# Neural-network predictions (not calculations)

Formula	Symmetry	System	Functional	Result
Ba8AuGe5	I-4	-	ML-r2SCAN	average sound velocity 1.71 km s⁻¹
ZrSiS (001)/MgGeP2 (100)	-	-	ML-r2SCAN+rVV10	shortest nearest-neighbour distance across the interface 2.38 angstrom
Li3SbI4Br2	P2/m, no. 10	-	ML-r2SCAN shifted to the HSE06 gap + SOC	589 nm absorption coefficient due to k-conserving transitions 0.0 per μm
SbAs2Se6	C2/c, no. 15	-	ML-r2SCAN+rVV10	bulk resistivity times mean free path along the axis where the product is largest 134 ×10⁻¹⁶ Ω m²
strontium gadolinium oxide Sr3Gd4O9	R32, no. 155	-	ML-r2SCAN shifted to the HSE06 gap	predicted absorption onset relative to the band gap 0.194 eV
RuRhAuGe	F-43m	-	ML-r2SCAN	interband ε2 averaged over 800–2500 nm 31.9
lithium magnesium oxide Li2MgO2	C2/m, no. 12	(20-1) face	ML-r2SCAN	average surface stress (fxx + fyy)/2 (positive in tension) 1.37 N/m
Al0.875In0.125N/Ga0.1875Al0.8125N heterojunction, coherently strained to (0001)-oriented AlN	-	-	ML-HSE06 + SOC	predicted bandgap of In0.125Al0.875N 4.33 eV